{"formula": "SrZn(SeO4)2", "sg": "R-3, no. 148", "case": "300 K", "xc": "ML-DFT (r2SCAN)", "lattice contribution to the thermal diffusivity [mm²/s]": 0.53}
{"formula": "CaRh2(As2O7)2", "sg": "P-1, no. 2", "case": "300 K", "xc": "ML-DFT (r2SCAN)", "lattice contribution to the thermal diffusivity [mm²/s]": 1.20}
{"formula": "zircon-type samarium arsenate", "case": "300 K", "xc": "ML-DFT (r2SCAN)", "lattice contribution to the thermal diffusivity [mm²/s]": 5.0}
{"formula": "bismuth telluride", "sg": "Pnma, no. 62", "case": "300 K", "xc": "ML-r2SCAN+rVV10", "lattice contribution to the thermal diffusivity [mm²/s]": 0.64}
{"formula": "Al10InAg3TeS17", "sg": "Cc, no. 9", "case": "300 K", "xc": "ML-r2SCAN+rVV10", "lattice contribution to the thermal diffusivity [mm²/s]": 0.84}
{"formula": "BaAl2Te2Se2", "sg": "Cccm, no. 66", "case": "300 K", "xc": "ML-r2SCAN+rVV10", "lattice contribution to the thermal diffusivity [mm²/s]": 1.27}
{"formula": "Mn2Al6HgI24", "sg": "C2/m, no. 12", "case": "300 K", "xc": "ML-r2SCAN+U+rVV10", "lattice contribution to the thermal diffusivity [mm²/s]": 0.280}
{"formula": "BaUPtO5F2", "sg": "P2_1/c, no. 14", "case": "300 K", "xc": "ML-DFT (r2SCAN)", "lattice contribution to the thermal diffusivity [mm²/s]": 0.81}
{"formula": "Li2Ga5Ag3Te5Se5", "sg": "Imm2, no. 44", "case": "300 K", "xc": "ML-r2SCAN+rVV10", "lattice contribution to the thermal diffusivity [mm²/s]": 0.74}
{"formula": "Pa2O4S", "sg": "R-3m, no. 166", "case": "300 K", "xc": "ML-DFT (r2SCAN)", "lattice contribution to the thermal diffusivity [mm²/s]": 3.00}
{"formula": "CsMgI3", "sg": "P63/mmc", "case": "at 300 K", "xc": "ML-r2SCAN+U+rVV10", "lattice contribution to the thermal diffusivity [mm²/s]": 0.53}
{"formula": "NaPaO3", "sg": "R-3, no. 148", "case": "300 K", "xc": "ML-DFT (r2SCAN)", "lattice contribution to the thermal diffusivity [mm²/s]": 1.77}
{"formula": "Sr2SnSb2", "sg": "Cmc2_1, no. 36", "case": "300 K", "xc": "ML-r2SCAN+rVV10", "lattice contribution to the thermal diffusivity [mm²/s]": 1.02}
{"formula": "Rb2MgH4", "sg": "I4/mmm, no. 139", "case": "300 K", "xc": "ML-DFT (r2SCAN)", "lattice contribution to the thermal diffusivity [mm²/s]": 4.4}
{"formula": "KLiPdF5", "sg": "C2/c, no. 15", "case": "300 K", "xc": "ML-DFT (r2SCAN)", "lattice contribution to the thermal diffusivity [mm²/s]": 0.59}
{"formula": "AlTlF6", "sg": "R-3, no. 148", "case": "300 K", "xc": "ML-r2SCAN+U", "lattice contribution to the thermal diffusivity [mm²/s]": 1.65}
{"formula": "calcium selenate", "sg": "P2_1/c, no. 14", "case": "300 K", "xc": "ML-DFT (r2SCAN)", "lattice contribution to the thermal diffusivity [mm²/s]": 0.72}
{"formula": "AgBiSeTe", "sg": "I2_12_12_1, no. 24", "case": "300 K", "xc": "ML-DFT (r2SCAN)", "lattice contribution to the thermal diffusivity [mm²/s]": 0.338}
{"formula": "BeZnGe2As4", "sg": "I-4, no. 82", "case": "300 K", "xc": "ML-DFT (r2SCAN)", "lattice contribution to the thermal diffusivity [mm²/s]": 15.8}
{"formula": "Sc8TeS3O24", "sg": "Pmm2", "case": "at 300 K", "xc": "ML-DFT (r2SCAN)", "lattice contribution to the thermal diffusivity [mm²/s]": 1.09}
{"formula": "PbMgSe2", "sg": "Pnma", "case": "at 300 K", "xc": "ML-r2SCAN+rVV10", "lattice contribution to the thermal diffusivity [mm²/s]": 0.63}
{"formula": "gadolinium sesquisulfide", "sg": "P2_1/m, no. 11", "case": "300 K", "xc": "ML-DFT (r2SCAN)", "lattice contribution to the thermal diffusivity [mm²/s]": 1.59}
{"formula": "SrMn2O4", "sg": "Pbcm, no. 57", "case": "300 K", "xc": "ML-r2SCAN+U", "lattice contribution to the thermal diffusivity [mm²/s]": 2.49}
{"formula": "Cs2NaInF6", "sg": "Fm-3m", "case": "at 300 K", "xc": "ML-DFT (r2SCAN)", "lattice contribution to the thermal diffusivity [mm²/s]": 0.72}
{"formula": "CaMnGe", "sg": "P4/nmm, no. 129", "case": "300 K", "xc": "ML-r2SCAN+rVV10", "lattice contribution to the thermal diffusivity [mm²/s]": 3.88}
{"formula": "Y6Ti3AlNO19", "sg": "Pmc21", "case": "at 300 K", "xc": "ML-r2SCAN+U", "lattice contribution to the thermal diffusivity [mm²/s]": 0.93}
{"formula": "Ra2OTe", "sg": "P4/nmm, no. 129", "case": "300 K", "xc": "ML-r2SCAN+rVV10", "lattice contribution to the thermal diffusivity [mm²/s]": 2.12}
{"formula": "YF3", "sg": "Pnma", "case": "at 300 K", "xc": "ML-DFT (r2SCAN)", "lattice contribution to the thermal diffusivity [mm²/s]": 1.66}
{"formula": "Ba3ScP3", "sg": "Pnma", "case": "at 300 K", "xc": "ML-r2SCAN+rVV10", "lattice contribution to the thermal diffusivity [mm²/s]": 1.22}
{"formula": "AcB2O4Cl", "sg": "P-1", "case": "at 300 K", "xc": "ML-DFT (r2SCAN)", "lattice contribution to the thermal diffusivity [mm²/s]": 1.91}
{"formula": "Sr6Sm4Si3O20", "sg": "I4, no. 79", "case": "300 K", "xc": "ML-DFT (r2SCAN)", "lattice contribution to the thermal diffusivity [mm²/s]": 0.48}
{"formula": "NaCaAlO3", "sg": "P2_1/c, no. 14", "case": "300 K", "xc": "ML-DFT (r2SCAN)", "lattice contribution to the thermal diffusivity [mm²/s]": 1.52}